Output of a DFT surrogate for materials that may not exist

| formula | symmetry | system | theory | remark | result |
|---|---|---|---|---|---|
| NaBaScMoO6 | F-43m | (100) surface | ML-r2SCAN meta-GGA | - | E_surf 1.03 J m⁻² |
| GaAs₁₋ₓSbₓ (x = 0.4375)/In₀.₇₅Al₀.₂₅As₀.₅P₀.₅ heterostructure grown on AlP₀.₇₅Sb₀.₂₅(110) | - | - | ML-HSE06 + SOC | this method failed a lab check | conduction band offset ΔEc (positive if lower in the first layer) -0.12 eV |
| orthorhombic InZnCdOF₅ | Cmm2, No. 35 | - | ML-r2SCAN+rVV10 | - | elastic shear modulus 29.6 GPa |
| Cs2SeCl6 | Fm-3m | - | ML-r2SCAN+rVV10 | - | CBM effective mass 0.66 mₑ |